Surrogate-model predictions

CdTe, Hf in interstitial configuration in charge state 0, zinc-blende
functional: estimated r2SCAN
migration barrier: 1.04 eV

α-quartz SiO2 in P3221, nearest-neighbour configuration of the Be-on-Si substitution and Zr at a site normally held by Si
functional: ML-HSE06
remark: shallow levels aren't counted
location of ε(0/-1) above the valence band edge: 2.66 eV

zinc-blende GaAs, missing gallium atom next to an extra, interstitial chlorine atom
functional: ML-HSE06
binding energy with pair and constituents neutral: 2.26 eV

GaSb in F-43m, interstitial I diffusion, zinc-blende, charge -1
functional: ML-HSE06
migration barrier: 1.08 eV

Y2O3, interstitial Cu, q = -1, bixbyite
functional: estimated r2SCAN
migration barrier: 0.95 eV

beta-Si3N4 in P63/m, Be_Si-Na_Si complex
functional: ML-estimated HSE06
binding energy when E_F lies at mid-gap: -1.43 eV

rhombohedral LaAlO3, Ga at a site normally held by Al adjacent to interstitial F
functional: estimated HSE06
binding energy (positive if they attract) (Fermi level at the conduction band's bottom): 0.14 eV

monoclinic HfO2, Be on Hf's site next to W on Hf's site
functional: ML-estimated HSE06
binding energy with the Fermi level at the host's own trapped hole's level: -0.2 eV

cubic In2O3, one Y atom in place of a host In atom with substitutional C on the O site as its nearest neighbour
functional: ML-HSE06
binding energy with the Fermi level at the host's own trapped hole's level: -0.03 eV

cubic BN, interstitial Ru atoms in charge state 0
functional: estimated r2SCAN
diffusion barrier: 1.62 eV

cuprite Cu2O, F at an O site beside C on the O site
functional: ML-estimated HSE06
remark: shallow levels aren't counted
0/-1 level relative to the VBM: 1.12 eV

diamond-cubic Ge in Fd-3m, Si_Ge-Mn_i complex
functional: estimated HSE06
remark: shallow levels aren't counted
thermodynamic charge transition level (+1/0) from the valence band: 0.6 eV

zinc-blende ZnS in F-43m, substitutional C on the S site immediately neighbouring one Cl atom in place of a host S atom
functional: surrogate HSE06
binding energy for E_F pinned at the conduction band's bottom: 1.01 eV

SnO in P4/nmm, migration of interstitial Ge, tetragonal, charge -2
functional: ML-estimated r2SCAN
long-range migration barrier: 1 eV

Si2N2O in Cmc21, Be on Si's site next to a vacancy of N
functional: ML-HSE06
remark: shallow levels aren't counted
position of the -1/-2 level above the VBM: 5.61 eV

rutile (TiO2), H_i interstitial beside Lu on the Ti site
functional: ML-predicted HSE06
remark: shallow levels aren't counted
thermodynamic 0/-1 level above the valence band: 3.16 eV

HfZrO4 in Pc, Be on Zr's site next to interstitial Be, an ordered alloy
functional: ML-predicted HSE06
neutral binding energy: 8.38 eV

orthorhombic YF3, +1 state of diffusing N interstitials
functional: surrogate HSE06
migration barrier: 1.15 eV

silicon, B on Si's site next to H on Si's site
functional: ML-predicted HSE06
complex binding energy for total charge -1: -0.48 eV

3C-SiC in F-43m, complex of carbon substituting for silicon and selenium replacing a silicon atom
functional: ML-estimated HSE06
pair binding energy at total charge +2: 0.12 eV

wurtzite GaN, nearest-neighbour pair of an empty N lattice site and Ni at an interstitial site
functional: ML-estimated HSE06
remark: shallow levels aren't counted
thermodynamic charge transition level (+3/+2) from the valence band: 0.27 eV

monoclinic Ga2O3, nearest-neighbor pair of a Fe atom at an interstitial site and a Br_O substitution
functional: estimated HSE06
binding energy (positive if they attract) (Fermi level at mid-gap): -0.47 eV

TaC in Fm-3m, Pd_Ta–V_Ta pair, rock-salt
functional: ML-r2SCAN
migration barrier: 4.48 eV

diamond, extra F atom between lattice sites as a nearest neighbour of H at an interstitial site
functional: ML-HSE06
binding energy of the -2 complex: -0.6 eV